Approximate values: calculated results with some random noise added.

The approximate DFT (r2SCAN) number for the upper-bound migration barrier for 3D percolation of Ge migration by the vacancy mechanism in SiC (P63mc, 4H, on Si's site, paired with a vacancy of Si, charge -2, unpaired electrons: 2) is about 4.06 eV.
Going by approximate DFT (r2SCAN), the trap level E_t − E_v (5+/4+) for La on Hf's site next to N on O's site in monoclinic HfO2 (P21/c) (remark: La_Hf–N_O(+5) may not be converged; La_Hf–N_O(+4) may not be converged; the host may rearrange around La_Hf–N_O(+4)) should be about -0.73 eV.
Turning to the In0.4375Al0.5Ga0.0625P–Ga0.5625Al0.4375As heterointerface on a (110) GaAs substrate, the approximate HSE06 + SOC valence-band edge of In0.4375Al0.5Ga0.0625P above that of Al0.4375Ga0.5625As amounts to about -0.54 eV.
For the unrelaxed work of adhesion for the Al2O3/Ta3W interface (remark: a learned potential made the glass), the approximate DFT (r2SCAN) value is about 2.69 J/m².
Approximate hybrid DFT (HSE06) predicts the migration energy along [0 0 1] for diffusion of interstitial Mn in zircon-type hafnium silicate (I41/amd, net charge 0, unpaired electrons: 3) to be 0.15 eV.
For the E_mig within the (0 0 1) plane of Zn-vacancy-assisted migration of Zn-site Mg in zinc oxide (ZnO) (doubly negative), approximate hybrid DFT (HSE06) yields about 1.00 eV.
Entry for the C_N-Li_Al complex in aluminum nitride (AlN) (remark: C_N–Li_Al can rearrange into a lower defect): approximate DFT (r2SCAN) ΔE relative to the closest pair (lowest found, q = -3, d = 3.64 Å) = about -0.9 eV.
Note on ScZn on 4H-SiC(000-1) (remark: this method failed its lab check): φ_Bn with approximate r²SCAN with HSE06 band edges is 1.56 eV.
Evaluating the association energy (E_F at midgap, positive means attraction) for Sr on Hf's site next to Sr on Hf's site in HfO2 (Pca21) with approximate hybrid DFT (HSE06) gives -0.6 eV.
We report the approximate PBE0 trap depth E_c − E_t (0/-) for the Mo_In-V_In complex in bixbyite indium oxide (Ia-3) (remark: at or just beyond a band edge in HSE06) as 0.31 eV.
Evaluating the valence-band edge of HfSe3 above that of WSi2N4 for monolayer WSi2N4 stacked on monolayer HfSe3 (remark: this method failed a lab check: barrier for holes) with approximate r²SCAN+rVV10 with HSE06 band edges gives about 0.1 eV.
Applied to the C_N-Si_B complex in zincblende boron nitride, approximate hybrid DFT (HSE06) gives the association energy (neutral defects, positive means attraction) as about 6.27 eV.
With the approximate hybrid DFT (HSE06) functional, the metastable trap depth E_c − E_t (-/2-) for the Al_Hf-In_Hf complex in monoclinic hafnium oxide (P21/c) works out to about 4.6 eV.
This section concerns the ZrO2/largely disordered Al3Ni interface, interfacial oxygen 2 nm⁻² (remark: a learned potential made the glass), whose unrelaxed work of adhesion in approximate DFT (r2SCAN) is 2.90 J/m².
Property: conduction-band edge of InP above that of AlAs0.25P0.3125Sb0.4375; system: the AlAs0.25P0.3125Sb0.4375–InP heterointerface on a (110) InP substrate; approximate HSE06 + SOC value: about -0.28 eV.
With exchange and correlation described by approximate DFT (r2SCAN), the trap level E_t − E_v (-/3-) for the Sr_Hf-Y_Hf complex in ferroelectric orthorhombic hafnium oxide is about 0.5 eV.
